Surrogate-model predictions

Q: What does surrogate r2SCAN+rVV10 give for I4/mcm Ni2B(101) on Pmc21 AlInN2(100) [wurtzite (11-20)] (remark: this method failed a lab check: work of separation)?
A: The ideal work of separation is 2.2 J/m^2.

Q: What does surrogate r2SCAN+rVV10 give for AgAlSe2(101) with a cubic SrZrO3(110) overlayer?
A: The ideal work of separation is 1.1 J/m^2.

Q: What does surrogate r2SCAN+rVV10 give for Fd-3m ZrW2(110) on Fm-3m Cs2PbCl6(100) (remark: this method failed a lab check: work of separation)?
A: The ideal work of separation is 0.9 J/m^2.

Q: What does surrogate r2SCAN+rVV10 give for TiSi(001) with a Ga(100) overlayer?
A: The ideal work of separation is 1.9 J/m^2.